Fe2Ti2Sb2O9 (Pbam, orthorhombic) by ML-r2SCAN+U → B_0 89 GPa
Sc32Be3Si21Pd8 (C2/m, monoclinic) by ML-r2SCAN → plasma frequency ω_p 1.56 eV
GaSb0.5P0.5/Ga0.9375Al0.0625Sb, (001) orientation, at the in-plane lattice constant of InP by ML-HSE06 + SOC (remark: this method failed a lab check) → VBM of GaP0.5Sb0.5 relative to Al0.0625Ga0.9375Sb -0.50 eV
MgZnSe2 (I-42d, tetragonal) by ML-r2SCAN+rVV10 → elastic shear modulus 21.8 GPa